Properties predicted by machine learning for real and hypothetical materials (not first-principles results):

LiYS2 in Fm-3m, No. 225 (at T = 300 K) was studied in ML-r2SCAN, where its heat-capacity-weighted anharmonic linewidth-to-frequency ratio in percent equals 5.42.
CaMn2N2 in Fddd, No. 70 was studied in ML-r2SCAN, where its bare conduction-electron plasma energy Ep equals 1.46 eV.
Within ML-HSE06 + SOC, the In0.8125Ga0.1875As/In0.5Al0.5P heterojunction on GaAs(110) is found to have an estimated Eg(In0.8125Ga0.1875As) of 0.440 eV.
Ca2MoH6 in R-3m, No. 166 was studied in ML-HSE06, where its site magnetic moment (max.) equals 1.15 μB.
Yb2Fe4SiSn3 in P3 was studied in ML-r2SCAN, where its universal anisotropy index (5G_V/GR + KV/KR − 6) equals 0.41.
Within ML-r2SCAN, Rb4CaV5O15Cl in P4, No. 75 is found to have a largest longitudinal piezoelectric stress constant of 0.61 C/m2.
V16BiCo4 in C2/m, No. 12 was studied in ML-r2SCAN, where its volume-normalised absorption cross-section of a small spherical particle in water over 700–1350 nm equals 2.85 μm²/μm³.
SrCuF4 in I4/mcm was studied in ML-HSE06, where its linear birefringence equals 0.020.
Cu2ZnCrO6 in P1, No. 1 was studied in ML-r2SCAN, where its mean-field ordering temperature equals 183 K.
Pd5Al2Si in Pbam was studied in ML-r2SCAN, where its max. plasma freq. equals 4.78 eV.
Within ML-r2SCAN, Pd4NiAl5 in P-1, No. 2 is found to have an average elastic wave velocity vm of 3.24 km/s.
SrPt2Ga4 in Immm was studied in ML-r2SCAN (remark: probably metallic, and in good metals electrons carry most of the heat), where its minimal lattice thermal conductivity (k_min) equals 0.636 W/mK.
Ho2CuSi4O12 in P-1, No. 2 was studied in ML-HSE06 (remark: 4f levels left out), where its estimated smallest direct gap equals 4.78 eV.
ThHf4Fe5 in P4/mmm, No. 123 was studied in ML-r2SCAN, where its electronic DOS at the Fermi energy equals 0.445 per eV per atom.
Na2CeAcS4 in P2/m, No. 10 was studied in ML-r2SCAN+rVV10 shifted to the HSE06 gap, where its V-number equals 27.4.
Within ML-r2SCAN, BaAcON in Pca2_1, No. 29 is found to have a vibrational Helmholtz energy A_vib at 298 K of -18 meV per atom.
Within ML-r2SCAN, LaAl4Si3 in C2221 is found to have a calculated density of 3.52 g cm⁻³.
Within ML-r2SCAN, TaFeNiAs in C2, No. 5 (remark: probably metallic, and in good metals electrons carry most of the heat) is found to have a minimal lattice thermal conductivity (k_min) of 1.01 W/mK.
Within ML-r2SCAN+rVV10, U2MnFeSi4 in F-43m is found to have an unsigned degree of spin polarisation at EF of 18.2 %.
Rb4Mg6Si3S15 in Ibam, No. 72 (at T = 300 K) was studied in ML-r2SCAN+rVV10, where its lattice thermal conductivity including grain-boundary scattering (100 nm grains) equals 0.65 W/mK.
Ca2IrGa2 in C2/m, No. 12 was studied in ML-r2SCAN, where its color coordinate L* equals 77.0.
Within ML-r2SCAN + SOC, Ba3SbN in Pm-3m is found to have a spin-splitting coefficient αVB of 0.0000 eV Å.
Ba2Os3ZnSi4 in P-4m2, No. 115 was studied in ML-r2SCAN, where its cohesive energy Ec equals 5.22 eV per atom.
a-(Y2O3)0.326(SiO2)0.551(Al2O3)0.123 was studied in ML-r2SCAN+rVV10 (remark: a learned potential made the glass), where its avg. CN of cations equals 5.24.